Estimated by a model fitted to DFT

Calculations on LaRh(001) on InTe(100) with ML-predicted r2SCAN+rVV10 yield a work of separation of 1.73 J/m².